Estimates, from a fitted model

For each compound: ML-estimated rigidity modulus [GPa]; ML-estimated highest zone-center phonon frequency [wavenumbers]; ML-estimated Young's modulus [GPa]; ML-estimated room-temperature thermal conductivity [W/(m K)]; ML-estimated θ_D [K]
Hf3Pt3Si4 = 90 446 239 7.4 318
Se₀.₇Fe₂.₃₄Al₀.₈₈Ta₀.₀₈ = 49 400 129 3.68 344
Tl₂S₃ = 10 386 26.1 0.74 142
Ti₂AlC₀.₀₉N₀.₉₁ = 120 608 283 29.4 736
Na₀.₈In₀.₉Sn₀.₁Te₂ = 11 202 27.2 0.55 148
NiBa₂S₄O₁₀Cl₂ = 20 1050 49.6 1.72 293
Rh₂Ge₃ (space group P4̄c2) = 67 289 174 8.4 348
Ti₂AlSi₀.₉O₀.₁ = 80 471 203 15.2 561
Ge₄Rh₃ = 64 286 168 10.3 328
AlHfB = 130 668 310 42.1 525
Al₂.₉₅N₀.₀₅O = 54 569 136 9.5 551
Mn₄C₅ = 120 981 281 16.0 654
LuBr₃ = 9 209 24.0 1.48 136
N0.9Br0.1 = 5.1 2207 12.9 1.84 185
TiC₀.₉₃₁B₀.₀₄₉ = 190 676 456 38.1 942
NbCr₂SbPt₂O₁₂ = 100 828 242 7.2 495